# Predictions of a model fitted to DFT for possibly hypothetical materials (not simulated directly)

* La2Si3O9 (P6_3/m), silicon monovacancy: ML-r2SCAN with HSE06 band edges (remark: further charges may be stable) (+/0) charge transition level above the VBM 1.7 eV
* SrLaMgFeO6 (P2_1/c), oxygen monovacancy: ML-r2SCAN with HSE06 band edges (remark: further charges may be stable) (+/0) charge transition level above the VBM 1.8 eV
* Pt15Sn14S18 (R3), substitutional praseodymium impurity at the platinum site: ML-HSE06 hybrid DFT (remark: further charges may be stable; 4f levels left out) (+/0) charge transition level above the VBM 0.6 eV
* Al17O21N3 (P1), substitutional selenium impurity at the nitrogen site: ML-HSE06 hybrid DFT (remark: further charges may be stable) (+/0) charge transition level above the VBM 4.9 eV
* CaSi2O5 (P-1), Li on Ca's site: ML-DD-RSH-CAM (remark: further charges may be stable) (+/0) charge transition level above the VBM 1.0 eV
* RaGe2P2 (P4_2mc), substitutional selenium impurity at the phosphorus site: ML-HSE06 hybrid DFT (remark: further charges may be stable) (+/0) charge transition level above the VBM 1.3 eV
* BeMgSi2P4 (I-4), silicon monovacancy: ML-r2SCAN with HSE06 band edges (remark: further charges may be stable) (+/0) charge transition level above the VBM 0.9 eV
* Ba2Cd12In4Se11S9 (C2/m), cadmium monovacancy: ML-HSE06 hybrid DFT (remark: further charges may be stable) (+/0) charge transition level above the VBM 0.4 eV
* Co4SnS8 (F-43m), F on S's site: ML-HSE06 hybrid DFT (remark: further charges may be stable) (+/0) charge transition level above the VBM 1.0 eV
* CuZnGaSe3 (Cm), substitutional aluminum impurity at the zinc site: ML-HSE06 hybrid DFT (remark: further charges may be stable) (+/0) charge transition level above the VBM 1.2 eV
* Li2MgSi (P-43m), interstitial lithium: ML-r2SCAN with HSE06 band edges (remark: further charges may be stable) (+/0) charge transition level above the VBM 0.5 eV
* AgZnPS4 (Pna2_1), substitutional aluminum impurity at the zinc site: ML-r2SCAN with HSE06 band edges (remark: further charges may be stable) (+/0) charge transition level above the VBM 2.5 eV
* RaMoAsClO5 (P-421m), Cl on O's site: ML-r2SCAN with HSE06 band edges (remark: further charges may be stable) (+/0) charge transition level above the VBM 2.3 eV
* MgGeAsP (Cc), arsenic monovacancy: ML-HSE06 hybrid DFT (remark: further charges may be stable) (+/0) charge transition level above the VBM 0.5 eV
* Ag2SnGeS4 (Pmn2_1), silver-on-sulfur antisite defect: ML-r2SCAN+rVV10 with HSE06 band edges (remark: further charges may be stable) (+/0) charge transition level above the VBM 1.3 eV
* SrZr4O9 (P6/mmm), hydrogen in an interstitial position: ML-DD-RSH-CAM (remark: further charges may be stable) (+/0) charge transition level above the VBM 4.9 eV
* RuOsP8 (P-31c), substitutional lanthanum impurity at the osmium site: ML-DD-RSH-CAM (remark: further charges may be stable) (+/0) charge transition level above the VBM 0.2 eV
* Sr2Ti4O9F2 (C2/m), fluorine monovacancy: ML-DD-RSH-CAM (remark: further charges may be stable) (+/0) charge transition level above the VBM 5.0 eV
* C12H4N2S2 (P-1), carbon monovacancy: ML-r2SCAN with HSE06 band edges (remark: further charges may be stable) (+/0) charge transition level above the VBM 0.0 eV
* AgZn2GaS4 (I-42m), substitutional aluminum impurity at the zinc site: ML-r2SCAN with HSE06 band edges (remark: further charges may be stable) (+/0) charge transition level above the VBM 2.7 eV
* BeCdTe2 (I-42d), tellurium-on-cadmium antisite defect: ML-HSE06 hybrid DFT (remark: further charges may be stable) (+/0) charge transition level above the VBM 0.5 eV
* Ca2MgGa2P4 (C2/m), gallium-on-magnesium antisite defect: ML-r2SCAN with HSE06 band edges (remark: further charges may be stable) (+/0) charge transition level above the VBM 0.9 eV
* Zn2FeO2N (Cmc2_1), nitrogen-on-oxygen antisite defect: ML-HSE06 hybrid DFT (remark: further charges may be stable) (+/0) charge transition level above the VBM 0.3 eV
* Fe2O3 (R-3c), substitutional gallium impurity at the iron site: ML-HSE06 hybrid DFT (remark: further charges may be stable) (+/0) charge transition level above the VBM 0.2 eV
* Ti13O22 (P-1), substitutional chlorine impurity at the oxygen site: ML-HSE06 hybrid DFT (remark: further charges may be stable) (+/0) charge transition level above the VBM 1.1 eV
* ZnWN2 (P6_3/mmc), substitutional rhenium impurity at the tungsten site: ML-r2SCAN with HSE06 band edges (remark: further charges may be stable) (+/0) charge transition level above the VBM 0.9 eV
* Al4SiP4 (P6_3mc), interstitial phosphorus: ML-r2SCAN with HSE06 band edges (remark: further charges may be stable) (+/0) charge transition level above the VBM 0.6 eV
* MgHgSi2P4 (I-4), La on Hg's site: ML-HSE06 hybrid DFT (remark: further charges may be stable) (+/0) charge transition level above the VBM 2.0 eV
* ZrO2 (P4_2/mnm), substitutional iridium impurity at the zirconium site: ML-HSE06 hybrid DFT (remark: further charges may be stable) (+/0) charge transition level above the VBM 1.5 eV
* MgGa2O4 (Imma), Ge on Ga's site: ML-r2SCAN with HSE06 band edges (remark: further charges may be stable) (+/0) charge transition level above the VBM 4.4 eV
* IrF3 (R-3c), substitutional chlorine impurity at the fluorine site: ML-r2SCAN with HSE06 band edges (remark: further charges may be stable) (+/0) charge transition level above the VBM 0.0 eV
* MgZnSeS (R3m), substitutional gold impurity at the zinc site: ML-HSE06 hybrid DFT (remark: further charges may be stable) (+/0) charge transition level above the VBM 0.3 eV